ML estimates for possibly hypothetical materials (not calculations).

ML-r2SCAN+rVV10 and r2SCAN gives Ca2ScAlCoS6 (space group C2/c) an elastic constant (C11) of 113 GPa.
ML-r2SCAN meta-GGA gives the Li-Ti-Fe-Rh compound Li3Ti6Fe2Rh6 (space group P4/mbm) an elastic constant (C11) of 231 GPa.
ML-r2SCAN meta-GGA predicts that La2Ga12Cu6Ge2Rh3 (space group Cm) has an elastic constant (C11) of 179 GPa.
ML-r2SCAN meta-GGA gives Sr3Mo2O8(OH)2 (space group P-1) an elastic constant (C11) of 97 GPa.
ML-r2SCAN+rVV10 gives MnPO3F (space group P21/c) an elastic constant (C11) of 118 GPa.
ML-r2SCAN meta-GGA gives Sr2CuGe2Si (space group Fmmm) an elastic constant (C11) of 162 GPa.
ML-r2SCAN+U predicts that yttrium nickel oxide (Y2Ni2O5) (space group P4/mmm) has an elastic constant (C11) of 304 GPa.
ML-r2SCAN meta-GGA gives the Rh-Pd-Al compound Rh4PdAl5 (space group P4/mmm) an elastic constant (C11) of 322 GPa.